orthorhombic As3ScSe6(031) surface (I222, #23), from the bulk band edges / ML-HSE06 / ionization energy 5.7 eV
tetragonal CdS4Zn3(102) surface (I-42m, #121), from the bulk band edges / ML-HSE06 / ionization energy 6.7 eV
orthorhombic As2Cs2Ge(010) surface (Ibam, #72), from the bulk band edges / ML-HSE06 / ionization energy 2.6 eV
Ca7MgC4O16 (R-3m), (0001) surface, from the bulk band edges / ML-r²SCAN / ionization energy 5.0 eV